A fitted model's guesses for real and hypothetical materials (not first-principles results).

PtZrO4 (Pmn21, No. 31)
functional: ML-r2SCAN
mean lattice thermal conductivity with one isotope of each element at 300 K by the Boltzmann equation in r2SCAN: 20 W/(m K)

SrBiSe3 (P212121, No. 19), neutral vacant bismuth site (VBi), Bi-rich
functional: ML-r²SCAN+rVV10
formation energy: 2.4 eV

Im-3m W(111) on Ia-3 Gd2O3(110)
functional: ML-r²SCAN+rVV10 with HSE06 band edges
remark: this method failed a lab check; 4f levels left out
electron barrier: 1.3 eV

HfCr electrode on Al2O3
functional: ML-r2SCAN
remark: a learned potential made the glass; this method failed a lab check
effective work function: 3.6 eV

PdAsSe4 (P2/m)
functional: ML-r2SCAN
bulk modulus: 37 GPa

PbTa2O6 (Pnma)
functional: ML-PBEsol
bulk modulus: 124 GPa

largely disordered Cr3Ca electrode on Al2O3
functional: ML-r2SCAN
remark: a learned potential made the glass
unrelaxed work of separation: 3.7 J/m²

interface of AlGaAs (Al content 68.75%) with GaAs grown on InAs(001)
functional: ML-HSE06 with spin–orbit coupling
remark: this method failed a lab check
electron barrier from the first layer into the second: -0.5 eV

Sr2BiY3O8 (P4/mbm, No. 127)
functional: ML-r2SCAN
predicted band gap: 2.6 eV

Ca5Cu2N4 (P4/ncc)
functional: ML-r2SCAN
mean electron effective mass: 0.9 electron masses

YMoN3 (010) surface (P21/m, No. 11)
functional: ML-r2SCAN
ionization potential: 5.2 eV

WMoS4 (Amm2, No. 38), interstitial hydrogen (H_i)
functional: ML-DD-RSH-CAM
remark: further charges may be stable
transition level above valence band (0/-1): 1.3 eV

TaTi3Ge4As4 (P3m1, No. 156)
functional: ML-r²SCAN+rVV10
formation energy: -0.5 eV per atom

Cr2Fe5 (100) surface (C2/m, No. 12)
functional: ML-r2SCAN
surface energy: 2.5 J/m²

amorphous Hf55Al45 oxynitride with 32% N
functional: ML-r²SCAN+rVV10
remark: a learned potential made the glass
formation energy: -2.8 eV/atom

Au(111) on a RuB2(110) substrate
functional: ML-r²SCAN+rVV10
remark: this method failed a lab check
work of separation: 2.7 J/m²

HgCd2Se2S (Cmc21, No. 36), fluorine at the sulfur position (FS), Δμ at the growth limit of lowest defect ΔHf
functional: ML-r²SCAN+rVV10 with HSE06 band edges
remark: further charges may be stable
formation energy with Fermi level in mid gap: 0.6 eV

glassy ZrO2-Al2O3 (molar ratio 80.2:19.8)
functional: ML-r²SCAN+rVV10
remark: a learned potential made the glass
density: 4.9 g/cm³

interface of In0.375Al0.625As0.375P0.625 with Ge grown on Ge(001)
functional: ML-HSE06 with spin–orbit coupling
remark: this method failed a lab check
hole barrier from the first layer into the second: -1.1 eV

LiAgO (I4/mmm, No. 139)
functional: ML-r2SCAN
remark: without LO-TO splitting
highest zone-center phonon frequency: 579 cm⁻¹

PtTe2 in contact with AlAs(001)
functional: ML-r²SCAN with HSE06 band edges
remark: this method failed a lab check
electron barrier: 1.0 eV

Cu2La2O5 (Cmce, No. 64)
functional: ML-r2SCAN
electronic permittivity by r2SCAN: 6.3

glassy Zr58Ta27Ti8N7
functional: ML-r2SCAN
remark: a learned potential made the glass
formation energy: -0.1 eV/atom

glassy In36S34Ge22Nb8
functional: ML-r²SCAN with HSE06's shift
remark: a learned potential made the glass; this method failed a lab check
predicted Tauc gap: 0.7 eV